Estimates, from a fitted model

Columns: ML-estimated high-frequency dielectric constant; ML-estimated bulk modulus [GPa]; ML-estimated coefficient of thermal conductivity [W m⁻¹ K⁻¹]; ML-estimated θ_D [K]; ML-estimated Young's modulus [GPa]
In2O7Ti2, 5.2, 210, 2.46, 530, 232
Ba2Sn3Bi4IrO16, 5.3, 110, 1.52, 324, 130
AlP7Si3Zn3, 8.8, 90, 13.0, 469, 137
P2S5 (P21/c), 4.84, 10, 3.42, 211, 20.7
Cr2P2S7 (C2/c), 7.2, 31, 5.1, 274, 52
GePb3S4, 10.8, 36, 0.66, 184, 45.0
Ca2CuF2O2, 3.99, 100, 5.7, 460, 136
Na3TbSiCl10, 2.68, 19, 0.63, 201, 19.9
Ga0.4In0.6Sb, 15.0, 51, 6.1, 224, 64
BaGeSrTe4, 7.1, 24, 0.65, 151, 30.1
Al0.1128In0.5Ga0.38B0.0072P, 9.0, 78, 7.0, 359, 104
AlLiS2, 4.00, 50, 10.4, 420, 60
N15Se2Si10Y3, 4.76, 160, 7.3, 637, 226
Ge2S4Sb2Se, 11.3, 32, 0.85, 226, 43.5
NiO4Sm2, 4.67, 150, 2.97, 389, 184
CaI3Rb, 3.31, 14, 0.64, 125, 17.6
Cs5F9Pt, 2.22, 25, 0.63, 165, 26.3
AsBaCeO, 7.3, 58, 1.57, 236, 79
V4SnS8, 12.7, 77, 2.03, 350, 96
Sr0.2Ba0.8F2, 2.14, 60, 3.14, 296, 69
Ba3GdS6Y, 5.4, 57, 1.01, 252, 73
HoO3Ti, 4.32, 170, 3.14, 459, 195
Zr0.194Ti0.776Se2, 15.4, 40, 2.71, 231, 56
Cd2HgLi6S11Sb2, 4.86, 39, 1.33, 250, 40.0